ML-r²SCAN gives amorphous Fe55Ta17Co28 (remark: a learned potential made the glass; the modulus is about 15% above a fully relaxed glass's) an E-modulus of 160 GPa. ML-r2SCAN+rVV10 gives amorphous SiCaOxNy (Si:Ca = 87:13, O:N = 20:80) (remark: a learned potential made the glass) an E-modulus of 190 GPa. ML-r2SCAN+rVV10 gives amorphous Si7Te57S36 (remark: a learned potential made the glass) an E-modulus of 17 GPa. ML-r2SCAN+rVV10 predicts that amorphous Al35P25Mg21Si19 oxide (remark: a learned potential made the glass) has an E-modulus of 86 GPa. ML-r2SCAN+rVV10 predicts that amorphous Hf0.69Si0.19Al0.09Zr0.03O1.955 (remark: a learned potential made the glass) has an E-modulus of 131 GPa. ML-r2SCAN+rVV10 predicts that amorphous Y0.43In0.35Ga0.11Sn0.11O1.555 (remark: a learned potential made the glass) has an E-modulus of 112 GPa. ML-r2SCAN+rVV10 gives amorphous Nb0.57Ti0.16W0.14Ba0.13O2.295 (remark: a learned potential made the glass) an E-modulus of 58 GPa. ML-r2SCAN+rVV10 predicts that amorphous HfLaYOxNy (Hf:La:Y = 79:15:6, O:N = 57:43) (remark: a learned potential made the glass) has an E-modulus of 139 GPa. ML-r2SCAN+rVV10 gives amorphous Al0.55In0.32La0.13O1.5 (remark: a learned potential made the glass) an E-modulus of 116 GPa. ML-r2SCAN+rVV10 predicts that amorphous Ti0.48Ta0.27Te0.25O2.135 (remark: a learned potential made the glass) has an E-modulus of 84 GPa. ML-r²SCAN gives amorphous Fe66P16Te18 (remark: a learned potential made the glass; the modulus is about 15% above a fully relaxed glass's) an E-modulus of 83 GPa. ML-r2SCAN+rVV10 gives amorphous La46Ni30Ba24 oxide (remark: a learned potential made the glass) an E-modulus of 60 GPa. ML-r2SCAN+rVV10 gives amorphous Si69Fe16P15 oxide (remark: a learned potential made the glass) an E-modulus of 62 GPa. ML-r2SCAN+rVV10 gives amorphous Mg0.8Si0.11W0.09O1.29 (remark: a learned potential made the glass) an E-modulus of 113 GPa. ML-r2SCAN+rVV10 gives amorphous Sb11As5Se71Te13 (remark: a learned potential made the glass) an E-modulus of 16 GPa. ML-r2SCAN+rVV10 gives amorphous In0.41Sn0.39Ge0.2O1.795 (remark: a learned potential made the glass) an E-modulus of 108 GPa.